ML-HSE06 + SOC gives the Ga0.4375In0.5625Sb/Cd0.5Zn0.5Se heterojunction, pseudomorphic on GaSb(001) a predicted band gap of In0.5625Ga0.4375Sb of 0.268 eV. ML-HSE06 + SOC gives the Ga0.1875In0.8125As/MgSe heterojunction, pseudomorphic on InP(110) a predicted band gap of In0.8125Ga0.1875As of 0.442 eV. ML-HSE06 + SOC predicts that the Sn0.125Si0.875/Si0.5Ge0.40625Sn0.09375 heterojunction, pseudomorphic on GaAs0.625Sb0.375(001) has a predicted band gap of Si0.875Sn0.125 of 0.497 eV. ML-HSE06 + SOC gives the AlP/Al0.4375Ga0.5625As0.625P0.375 heterojunction, pseudomorphic on InP(001) a predicted band gap of AlP of 1.42 eV. ML-HSE06 + SOC gives the Ge0.78125Si0.21875/Al0.25Ga0.75As0.5625Sb0.4375 heterojunction, pseudomorphic on Si(110) a predicted band gap of Si0.21875Ge0.78125 of 0.458 eV. ML-HSE06 + SOC gives ZnS0.75Se0.25/Al0.6875Ga0.3125As on GaP(001) a predicted band gap of ZnS0.75Se0.25 of 2.95 eV. ML-HSE06 + SOC gives AlAs0.125Sb0.875/MgSe0.9375Te0.0625 on AlP0.125Sb0.875(001) a predicted band gap of AlAs0.125Sb0.875 of 1.56 eV. ML-HSE06 + SOC gives In0.5Ga0.5As0.5Sb0.5/In0.1875Al0.625Ga0.1875As0.375Sb0.625 on InP(001) a predicted band gap of In0.5Ga0.5As0.5Sb0.5 of 0.409 eV. ML-HSE06 + SOC gives the GaSb0.0625As0.9375/Al0.125Ga0.875As0.0625Sb0.9375 heterojunction, pseudomorphic on GaAs(001) a predicted band gap of GaAs0.9375Sb0.0625 of 1.12 eV. ML-HSE06 + SOC predicts that the GaSb/Al0.875In0.125Sb heterojunction, pseudomorphic on InAs(001) has a predicted band gap of GaSb of 0.60 eV. ML-HSE06 + SOC predicts that the Ga0.4375In0.5625As/In0.4375Al0.5Ga0.0625As heterojunction, pseudomorphic on InP(001) has a predicted band gap of In0.5625Ga0.4375As of 0.60 eV. ML-HSE06 + SOC gives Hg0.0625Zn0.375Cd0.5625S0.1875Se0.8125/AlAs0.6875Sb0.3125 on In0.1875Al0.8125As(001) a predicted band gap of Hg0.0625Zn0.375Cd0.5625S0.1875Se0.8125 of 1.55 eV. ML-HSE06 + SOC predicts that the Cd0.5Zn0.5Se/In0.8125Ga0.1875As0.25P0.75 heterojunction, pseudomorphic on InP(001) has a predicted band gap of Zn0.5Cd0.5Se of 1.73 eV. ML-HSE06 + SOC gives the In0.0625Al0.75Ga0.1875Sb/In0.5625Al0.125Ga0.3125As0.875Sb0.125 heterojunction, pseudomorphic on GaSb(001) a predicted band gap of In0.0625Al0.75Ga0.1875Sb of 1.33 eV. ML-HSE06 + SOC gives the Cd0.4375Zn0.5625Se/MgSe heterojunction, pseudomorphic on GaAs(110) a predicted band gap of Zn0.5625Cd0.4375Se of 1.79 eV. ML-HSE06 + SOC gives GaAs0.1875Sb0.8125/In0.3125Al0.6875As on Al0.4375Ga0.5625As(001) a predicted band gap of GaAs0.1875Sb0.8125 of 0.55 eV. ML-HSE06 + SOC gives the In0.3125Al0.6875P/InSb0.0625As0.9375 heterojunction, pseudomorphic on GaAs(001) a predicted band gap of Al0.6875In0.3125P of 2.07 eV. ML-HSE06 + SOC predicts that the Ga0.625In0.375Sb/Ga0.375Al0.625Sb heterojunction, pseudomorphic on GaSb(001) has a predicted band gap of In0.375Ga0.625Sb of 0.339 eV. ML-HSE06 + SOC predicts that the In0.625Al0.3125Ga0.0625P/InAs heterojunction, pseudomorphic on GaAs(001) has a predicted band gap of In0.625Al0.3125Ga0.0625P of 2.15 eV. ML-HSE06 + SOC gives the In0.8125Ga0.1875As0.3125P0.6875/Ga0.5625In0.4375As heterojunction, pseudomorphic on InP(110) a predicted band gap of In0.8125Ga0.1875As0.3125P0.6875 of 1.09 eV. ML-HSE06 + SOC predicts that the CdTe/Hg0.375Cd0.625S0.3125Te0.6875 heterojunction, pseudomorphic on CdTe(001) has a predicted band gap of CdTe of 1.26 eV. ML-HSE06 + SOC predicts that the Si0.6875Ge0.1875Sn0.125/Sn0.125Ge0.875 heterojunction, pseudomorphic on Ge(001) has a predicted band gap of Si0.6875Ge0.1875Sn0.125 of 0.71 eV. ML-HSE06 + SOC predicts that the Ge/Ge0.875In0.125 heterojunction, pseudomorphic on In0.25Al0.75As(110) has a predicted band gap of Ge of 0.364 eV. ML-HSE06 + SOC gives InAs0.9375P0.0625/Hg0.3125Mg0.6875Se0.1875Te0.8125 on InP(110) a predicted band gap of InAs0.9375P0.0625 of 0.396 eV. ML-HSE06 + SOC predicts that Si0.21875Ge0.78125/Cd0.5625Mg0.4375Se on Si0.46875Ge0.53125(001) has a predicted band gap of Si0.21875Ge0.78125 of 0.86 eV. ML-HSE06 + SOC predicts that the ZnS0.1875Se0.3125Te0.5/GaSb0.75As0.25 heterojunction, pseudomorphic on InP(001) has a predicted band gap of ZnS0.1875Se0.3125Te0.5 of 1.93 eV. ML-HSE06 + SOC gives the Ga0.5Al0.5Sb/AlAs heterojunction, pseudomorphic on AlAs0.875Sb0.125(001) a predicted band gap of Al0.5Ga0.5Sb of 0.66 eV. ML-HSE06 + SOC predicts that the Mg0.6875Hg0.3125S/GaAs heterojunction, pseudomorphic on Al0.8125Ga0.1875As(001) has a predicted band gap of Hg0.3125Mg0.6875S of 2.59 eV. ML-HSE06 + SOC predicts that the In0.3125Al0.25Ga0.4375As/Al0.375In0.625As heterojunction, pseudomorphic on InP(001) has a predicted band gap of In0.3125Al0.25Ga0.4375As of 1.02 eV. ML-HSE06 + SOC gives the Ge/Si0.78125Ge0.09375Sn0.125 heterojunction, pseudomorphic on GaAs(110) a predicted band gap of Ge of 0.69 eV. ML-HSE06 + SOC predicts that the In0.0625Al0.875Ga0.0625Sb/Al0.1875Ga0.8125As0.8125Sb0.1875 heterojunction, pseudomorphic on GaP(110) has a predicted band gap of In0.0625Al0.875Ga0.0625Sb of 0.297 eV. ML-HSE06 + SOC gives the Ga0.125In0.875As/AlSb heterojunction, pseudomorphic on AlSb(001) a predicted band gap of In0.875Ga0.125As of 0.172 eV.